ML estimates for real and hypothetical materials (not calculations).

ML-r²SCAN+rVV10 run on BaSe2F10 (C2/c) (remark: without LO-TO splitting) finished: highest phonon wavenumber at q = 0 (without LO–TO splitting) = 653 cm⁻¹
ML-r²SCANh run on Cd4 S3 Se1 (Pmn21, orthorhombic) (remark: without LO-TO splitting) finished: highest phonon wavenumber at q = 0 (without LO–TO splitting) = 292 cm⁻¹
ML-r²SCANh run on Ag2 Li3 O5 Pa1 (Pccn, orthorhombic) (remark: without LO-TO splitting) finished: highest phonon wavenumber at q = 0 (without LO–TO splitting) = 728 cm⁻¹
ML-r2SCAN run on Tm3TiSb5O14 (C222) (remark: without LO-TO splitting) finished: highest phonon wavenumber at q = 0 (without LO–TO splitting) = 813 cm⁻¹
ML-r2SCAN run on defect pyrochlore sodium tantalate (remark: without LO-TO splitting) finished: highest phonon wavenumber at q = 0 (without LO–TO splitting) = 928 cm⁻¹
ML-r2SCAN run on La7 O20 Sc1 Zn8 (P-1, triclinic) (remark: without LO-TO splitting) finished: highest phonon wavenumber at q = 0 (without LO–TO splitting) = 639 cm⁻¹
ML-r2SCAN run on Ba3 Ca2 O10 Sr2 Y2 (I222, orthorhombic) (remark: without LO-TO splitting) finished: highest phonon wavenumber at q = 0 (without LO–TO splitting) = 565 cm⁻¹
ML-r2SCAN run on F8 Lu2 Pb1 (C2/m, monoclinic) (remark: without LO-TO splitting) finished: highest phonon wavenumber at q = 0 (without LO–TO splitting) = 465 cm⁻¹
ML-r²SCAN+rVV10 run on Cl5 F1 Re1 Tl2 (P2221, orthorhombic) (remark: without LO-TO splitting) finished: highest phonon wavenumber at q = 0 (without LO–TO splitting) = 506 cm⁻¹
ML-r2SCAN run on I1 In6 K1 O16 Sr4 (C2, monoclinic) (remark: without LO-TO splitting) finished: highest phonon wavenumber at q = 0 (without LO–TO splitting) = 674 cm⁻¹
ML-r2SCAN run on Mn1 O8 P2 Ra1 (C2/m, monoclinic) (remark: without LO-TO splitting) finished: highest phonon wavenumber at q = 0 (without LO–TO splitting) = 1168 cm⁻¹
ML-r²SCAN+rVV10 run on Cs2 O2 Te4 U1 (P21/c, monoclinic) (remark: without LO-TO splitting) finished: highest phonon wavenumber at q = 0 (without LO–TO splitting) = 744 cm⁻¹
ML-r2SCAN run on Ba1 O6 Te1 Ti1 (P312, trigonal) (remark: without LO-TO splitting) finished: highest phonon wavenumber at q = 0 (without LO–TO splitting) = 694 cm⁻¹
ML-r²SCANh run on Al2 Ca3 N4 (C2/m, monoclinic) (remark: without LO-TO splitting) finished: highest phonon wavenumber at q = 0 (without LO–TO splitting) = 792 cm⁻¹
ML-r2SCAN run on BaAg2ScSe4 (I222) (remark: without LO-TO splitting) finished: highest phonon wavenumber at q = 0 (without LO–TO splitting) = 264 cm⁻¹
ML-r²SCANh run on MgBeB14 (Imma) (remark: without LO-TO splitting) finished: highest phonon wavenumber at q = 0 (without LO–TO splitting) = 1116 cm⁻¹
ML-r2SCAN run on Mg(OH)2 (magnesium hydroxide) (Pnma, orthorhombic) (remark: without LO-TO splitting) finished: highest phonon wavenumber at q = 0 (without LO–TO splitting) = 3775 cm⁻¹
ML-r²SCAN+U run on Mg1 Mn1 O4 V1 (C2221, orthorhombic) (remark: without LO-TO splitting) finished: highest phonon wavenumber at q = 0 (without LO–TO splitting) = 761 cm⁻¹
ML-r2SCAN run on Na2ZrF6 (P321) (remark: without LO-TO splitting) finished: highest phonon wavenumber at q = 0 (without LO–TO splitting) = 562 cm⁻¹
ML-r²SCAN+rVV10 run on As3 Ga7 Ge1 S4 (Pm, monoclinic) (remark: without LO-TO splitting) finished: highest phonon wavenumber at q = 0 (without LO–TO splitting) = 349 cm⁻¹
ML-r²SCAN+rVV10 run on Zn2Sn2SbAs3 (C2) (remark: without LO-TO splitting) finished: highest phonon wavenumber at q = 0 (without LO–TO splitting) = 234 cm⁻¹
ML-r2SCAN run on Ca3 Si4 Sr5 (Pm, monoclinic) (remark: without LO-TO splitting) finished: highest phonon wavenumber at q = 0 (without LO–TO splitting) = 257 cm⁻¹
ML-r²SCAN+rVV10 run on hexagonal lithium iodide (remark: without LO-TO splitting) finished: highest phonon wavenumber at q = 0 (without LO–TO splitting) = 309 cm⁻¹
ML-r²SCAN+rVV10 run on Br6 Hg1 Rb1 Sc1 (P-31c, trigonal) (remark: without LO-TO splitting) finished: highest phonon wavenumber at q = 0 (without LO–TO splitting) = 250 cm⁻¹